# Learned estimates of DFT results for materials that may not exist (not simulated directly)

formula & symmetry & system & method & remark & result \\
\hline
Pb$_{3}$O$_{2}$Br$_{2}$ (110) surface & C2/m & from the bulk band edges & ML-HSE & - & IP 6.2 eV \\
Mn$_{4}$Al$_{3}$Si & P4/mmm & - & ML-GGA-PBEsol & - & intrinsic resistivity at 300 K 30 μΩ-cm \\
CsLiReCl$_{6}$ & P$\bar{3}$1c & - & ML-r²SCAN+rVV10 & - & hole mass 13 m_e \\
a-(Ta$_{2}$O$_{5}$)$_{0.274}$(MgO)$_{0.535}$(TiO$_{2}$)$_{0.191}$ & - & - & ML-r²SCAN+rVV10 & a learned potential made the glass & mass density (ρ) 6.0 g/cm3 \\
AlVO2(SeO3)2 & P21/c & Ni on Al's site & ML-HSE & further charges may be stable & acceptor ionization energy (0/−) 1.0 eV \\
monolayer ZrS2 on Y(0001) & - & - & ML-r²SCAN+rVV10 with HSE06 band edges & this method failed a lab check & n-type Schottky barrier height 0.4 eV \\
Ga$_{5}$Bi$_{2}$B$_{6}$Mo$_{3}$W$_{3}$Au$_{5}$ & Pmmn & - & ML-r²SCAN & - & intraband plasma energy at the r2SCAN level 3.1 eV \\
holmium mononitride & Fm$\bar{3}$m & N$_{i}$ migration, path: the easiest & ML-r²SCAN on a learned potential's paths & - & migration energy barrier 1.1 eV \\
Ca$_{67}$Al$_{20}$Mg$_{7}$La$_{6}$ amorphous alloy (at.%) & - & - & ML-r²SCAN & a learned potential made the glass & ΔE$_{form}$ 0.0 eV per atom \\
ZrP$_{2}$Se$_{7}$ & Fddd & - & ML-HSE06 with spin-orbit coupling where it matters, over all directions & - & conduction-band effective mass 1.1 m_e \\
Ba2Pd3In & R-3m & (10-17) surface & ML-r²SCAN & - & work function Φ 2.4 eV \\
ML arsenene/Ni (111) interface & - & - & ML-r²SCAN+rVV10 with HSE06 band edges & this method failed a lab check & n-type Schottky barrier height 0.9 eV \\
La4ZrN3 & P63/mmc & - & ML-r²SCAN & - & plasma frequency 2.5 eV \\
K$_{3}$Al$_{3}$Mo$_{4}$O$_{14}$ & Cc & - & ML-PBE0 & - & predicted band-gap energy 2.9 eV \\
CaMg4ZnN4 & P-31m & at 300 K & ML-r²SCAN & - & κ$_{lat}$ without phonon-isotope scattering 8 W/(m·K) \\
Ba$_{4}$Nb$_{2}$TeO$_{12}$ & R3m & W dopant on a Nb site, at the chemical potential limit most favorable to the defect & ML-r²SCAN with HSE06 band edges & further charges may be stable & defect formation enthalpy with the Fermi energy at midgap -0.3 eV \\